Machine-learning estimates, not calculations

formula, method, remark, work of separation [J/m²]
VN(100) on a SrBi2Ta2O9(100) substrate, ML-predicted r2SCAN+rVV10, this method failed a lab check: work of separation, 1.3
Rb2TeCl6(100) on an In2O3(100) substrate, ML-predicted r2SCAN+rVV10, -, 0.8